Estimates, from a fitted model

# ML-estimated heat of formation [eV/atom]; ML-estimated highest Γ-point phonon frequency [cm⁻¹]
SeF6 (Pnma) is -1.62, 840
Na4SbP3F24 is -2.86, 860
Ge6Cl4O2 is -0.88, 650
InRhO3 is -1.42, 640
barium strontium oxide Ba5SrO6 is -2.88, 280
HoBSi2 is -0.57, 650
Si4Ni17 is -0.36, 360
Zr3SiO8 is -3.63, 860
FeSeI is -0.35, 290
Rh2SO2 is -0.82, 590
zirconium hafnium tungsten oxide Zr2HfWO9 is -3.26, 900
GdTi3 is -0.05, 230
CoS4Ga2 is -0.85, 430
neodymium indium nitride NdInN2 is -0.91, 530
KH2SBr is -0.89, 2300
Co3Rh (P63/mmc) is -0.03, 250